cesium dodecaborate (space group Fm-3), (111) face, from the bulk band edges; ML-r²SCAN; ionization energy 7.05 eV
TiAl(101) on Ga2O3(010) (β-gallia structure); ML-r2SCAN+rVV10 (remark: this method failed a lab check); interfacial work of separation 3.01 J m-2
Li5AlSiSe2 (space group P-3m1), (01-13) face, from the bulk band edges; ML-r²SCAN; ionization energy 3.31 eV
Ba6Cr2SeO15 (space group C2/m); ML-r²SCAN; hole effective mass mh* 7.7 m_0
Pm-3m BaSnO3(100)/P-3m1 Pr2O3(01-11) heterojunction; ML-r2SCAN+rVV10 with HSE06 band edges (remark: 4f levels left out); VBO (film − the substrate) -0.66 eV
bilayer Bi2TeSe2; ML-r2SCAN+rVV10 (remark: this method failed a lab check); work of adhesion 0.291 J m-2
Ni2RuPt3 (space group Cmmm); ML-r²SCAN; shear modulus μ 111 GPa
Sc6CoCuIrPd3 (space group P23); ML-r²SCAN; shear modulus μ 43.9 GPa
ZrSi2-type hafnium digermanide; ML-r²SCAN; ρ(300 K) 26.5 μΩ·cm
In(101) in contact with YPO4(100); ML-r2SCAN+rVV10 with HSE06 band edges; n-type barrier height 3.18 eV
amorphous Si76Al22La2 oxide; ML-r²SCAN (remark: a learned potential made the glass); formation energy per atom -2.96 eV atom⁻¹
ScTi2N2 (space group C2/m), (31-3) face; ML-r²SCAN; work function 3.07 eV
AgPuF6 (space group R-3); ML-HSE06; predicted electronic band gap 1.94 eV
LaYAg2C2S2O12 (space group C2/c); ML-r²SCAN; me* 1.00 m_0
MgSe0.375Te0.625/In0.25Al0.75As0.375Sb0.625 heterostructure (substrate: ZnTe(001)); ML-HSE06+SOC (remark: this method failed a lab check); CBO (second layer − the first layer) -0.15 eV
Ni3Sn4 on top of Si(001), with segregated Ti; ML-r2SCAN with HSE06 band edges (remark: this method failed a lab check); n-type barrier height 0.49 eV